Machine-learning estimates, not calculations

compound	method	remark	interfacial work of separation [J m-2]
β-Mo2N (001) on a cubic PbS (100) substrate	ML-predicted r2SCAN+rVV10	this method failed a lab check: work of separation	1.54